| crystal | symmetry | theory | result |
|---|---|---|---|
| O2SSrZr | #99 | ML-DFT (r2SCAN) | effective mass (holes) 1.2 m_0 |
| Hg3MgSTe3 | #1 | ML-r2SCAN+rVV10, without spin-orbit coupling, averaged at 300 K, over all directions | mean hole effective mass mh* 0.6 m_0 |